Surrogate-model predictions

We ran estimated HSE06 on Co at an interstitial site with the H_i defect as its nearest neighbour in tetragonal SrTiO3 (I4/mcm) and found that its binding energy for Co_i(+1) + H_i(+1) → Co_i–H_i(+2) is 0.04 eV.

We ran surrogate HSE06 on a nearest-neighbor pair of a Nb atom occupying an Al site and Ga replacing an Al atom in zinc-blende AlAs (F-43m) and found that its binding energy for Ga_Al(0) + Nb_Al(+2) → Ga_Al–Nb_Al(+2) is 0.02 eV.

We ran estimated HSE06 on P on C's site next to vanadium (V, which isn't a vacancy) on C's site in 4H-SiC (P63mc) and found that its complex binding energy for Fermi level at the valence band maximum (positive if bound) is -0.58 eV.

When yttrium substituting for silicon next to zirconium substituting for silicon in quartz (SiO2) (P3221) is calculated with ML-predicted HSE06, the fixed-charge binding energy (q = -1) is -0.08 eV.

We ran estimated HSE06 on a complex of Ag on the La site and Sb in place of one La atom in hexagonal La2O3 and found that its neutral complex dissociation energy is 4.3 eV.

We ran ML-HSE06 on a Ga vacancy next to an extra, interstitial K atom in In0.5Ga0.5As, with In and Ga in alternate (001) planes (the real alloy is mostly random) and found that its binding energy (attraction positive) for v_Ga(-2) + K_i(+1) → v_Ga–K_i(-1) is 1 eV.

When the C_O-Na_i pair in monoclinic ZrO2 is calculated with estimated HSE06, the energy gain upon C_O(+3) + Na_i(+1) → C_O–Na_i(+4) is -0.39 eV.

When the nearest-neighbour pair of Hf at a site normally held by Ga and a single Te atom replacing O in β-Ga2O3 (C2/m) is calculated with ML-predicted HSE06, the binding energy associated with Hf_Ga(+1) + Te_O(0) → Hf_Ga–Te_O(+1) is -0.25 eV.

When a nearest-neighbor pair of a Mn interstitial and Ba substituting for Hf in monoclinic HfO2 is calculated with ML-predicted HSE06, the binding energy (positive if they attract) (Ba_Hf(-2) + Mn_i(-1) → Ba_Hf–Mn_i(-3)) is -0.07 eV.

We ran ML-predicted HSE06 on the B_Sc-Mg_Sc pair in bixbyite Sc2O3 and found that its binding energy associated with B_Sc(+1) + Mg_Sc(0) → B_Sc–Mg_Sc(+1) is 0.86 eV.

We ran ML-HSE06 on an extra, interstitial beryllium atom next to a F_i interstitial in cubic diamond (C) and found that its energy released by the reaction Be_i(0) + F_i(-1) → Be_i–F_i(-1) is 0.76 eV.

When Na at a site normally held by Si paired with a single Fe interstitial at nearest-neighbour distance in ZrSiO4 (I41/amd) is calculated with ML-HSE06, the binding energy (positive if they attract) (Na_Si(-3) + Fe_i(0) → Na_Si–Fe_i(-3)) is 0.55 eV.

When F on the O sublattice and O at an interstitial site on neighbouring sites in rutile TiO2 is calculated with ML-HSE06, the energy gain upon F_O(+1) + O_i(-2) → F_O–O_i(-1) is 0.45 eV.

We ran surrogate HSE06 on Si on Ga's site next to interstitial Be in alpha-GaN and found that its E_B (neutral) is -0.2 eV.

When the F_i defect as a nearest neighbour of Ta at a site normally held by Sn in rutile SnO2 is calculated with ML-HSE06, the binding energy of the pair in charge state 0 is 0.77 eV.

We ran estimated HSE06 on the Be_Zn-Li_Zn complex in wurtzite ZnO and found that its binding energy (Fermi level at the valence band's top) is 0.39 eV.